| Formula | Space group | Method | Remark | Result |
|---|---|---|---|---|
| Cr2Ti2O7 | C2/c | ML-r2SCAN + SOC | - | linear-in-k valence-band spin-splitting parameter 0.0000 eV Å |
| Sc3Zr2In3 | Immm | ML-DFT-r2SCAN | - | transverse elastic wave velocity vt 2.60 km s⁻¹ |
| CdY4As4Se | R3m | ML-r2SCAN+rVV10 | - | vibrational free energy at 50 K 26.2 meV per atom |
| K(110) on Ga2O3(010) (β-gallia structure) | - | ML-r2SCAN+rVV10 | this method failed a lab check | Young's contact angle 0 deg |